Estimated by a model fitted to DFT

InGaZnO₄ (P2/m, No. 10), beryllium–rhenium complex (Be(Zn)–Re(Ga)), ordered arrangement of the alloy atoms | ML-HSE06 | E_bind ((Be(Zn)-Re(Ga))•••• from Be(Zn)× + Re(Ga)••••, isolated defects minus complex) 0.22 eV
Sc2O3 (Ia-3), Y migration by the interstitial mechanism, bixbyite, charge +3 | surrogate r2SCAN | migration barrier 2.11 eV
rhombohedral LaAlO3 (R-3c), Fe on La's site next to I on O's site | surrogate HSE06 (remark: shallow levels aren't counted) | (+/0) donor level above the valence band 2.46 eV
sphalerite ZnSe, hafnium–vacancy complex (Hf(Zn)–V(Se)) | estimated HSE06 (remark: shallow levels aren't counted) | (2+/0) transition level above the valence band 1.51 eV
α-Al₂O₃, germanium–sulfur complex (Ge(Al)–S(O)) | ML-HSE06 | E_bind ((Ge(Al)-S(O))′′′ from Ge(Al)′′′ + S(O)×, isolated defects minus complex) 1.04 eV
ordered zinc-blende SiGe, interstitial nickel diffusion, charge state 0 | ML-predicted r2SCAN | migration barrier 0.44 eV
bixbyite In₂O₃ (Ia-3, No. 206), carbon–nickel complex (C(O)–Niᵢ) | ML-predicted HSE06 (remark: shallow levels aren't counted) | (7+/6+) transition level above the valence band 0.52 eV
hexagonal La₂O₃, interstitial beryllium diffusion, charge state 0 | ML-HSE06 | migration barrier 1.08 eV
ZnTe (F-43m, No. 216), hafnium–zirconium complex (Hf(Zn)–Zr(Zn)) | ML-HSE06 | E_bind ((Hf(Zn)-Zr(Zn))•• from Hf(Zn)•• + Zr(Zn)×, isolated defects minus complex) 0.25 eV
β-Ga2O3 (C2/m), Fe on Ga's site next to Te on O's site | ML-estimated HSE06 (remark: shallow levels aren't counted) | (6+/5+) transition level below the conduction band 3.81 eV
cassiterite (SnO₂), carbon–lanthanum complex (C(Sn)–La(Sn)) | ML-HSE06 (remark: shallow levels aren't counted) | (2+/+) double donor level below the conduction band 2.66 eV
diamond-cubic Ge (Fd-3m), interstitial Cl next to interstitial Li | ML-HSE06 (remark: shallow levels aren't counted) | (2+/+) double donor level below the conduction band 0.38 eV
alpha-GaN, fluorine–tellurium complex (F(N)–Te(N)) | ML-HSE06 | E_bind (neutral defects, isolated defects minus complex) 1 eV
cubic Y2O3 (Ia-3), F on O's site next to La on Y's site | ML-predicted HSE06 | E_bind (EF = Ev + Eg/2, isolated defects minus complex) 0.07 eV
monoclinic ZrO₂, carbon–lithium complex (Cᵢ–Liᵢ) | ML-HSE06 (remark: shallow levels aren't counted) | (+/−) transition level above the valence band 3.3 eV
diamond cubic Si (Fd-3m, No. 227), selenium at a substitutional site adjacent to interstitial vanadium | ML-predicted HSE06 | E_bind ((Se(Si)-vanadiumᵢ)•• from Se(Si)• + vanadiumᵢ•, isolated defects minus complex) 0.45 eV
bcc Nb, diffusion of the Al(Nb)-V(Nb) complex | estimated r2SCAN | migration barrier 1 eV
HfO₂ (Pca2₁, No. 29), arsenic–oxygen complex (As(Hf)–Oᵢ) | surrogate HSE06 | E_bind ((As(Hf)-Oᵢ)•• from As(Hf)• + Oᵢ•, isolated defects minus complex) 0.4 eV
quartz-type GeO₂, niobium–manganese complex (Nb(Ge)–Mnᵢ) | surrogate HSE06 (remark: shallow levels aren't counted) | (2+/+) double donor level below the conduction band 2.13 eV
3C-SiC (F-43m, No. 216), sulfur–copper complex (S(C)–Cuᵢ) | ML-HSE06 | E_bind (neutral defects, isolated defects minus complex) 1.3 eV
β-Si3N4 (P63/m), La on Si's site next to Mg on Si's site | ML-predicted HSE06 | E_bind ((La(Si)-Mg(Si))• from La(Si)• + Mg(Si)×, isolated defects minus complex) 1.64 eV
zinc-blende GaP, fluorine–germanium complex (F(P)–Ge(Ga)) | ML-HSE06 | E_bind ((F(P)-Ge(Ga))• from F(P)× + Ge(Ga)•, isolated defects minus complex) 0.75 eV
B1 MgO, tin–lithium complex (Sn(Mg)–Liᵢ) | estimated HSE06 (remark: shallow levels aren't counted) | (+/0) donor level above the valence band 5.89 eV
alpha-quartz SiO₂, hafnium–selenium complex (Hf(Si)–Se(O)) | ML-estimated HSE06 | E_bind ((Hf(Si)-Se(O))•• from Hf(Si)× + Se(O)••, isolated defects minus complex) 1.76 eV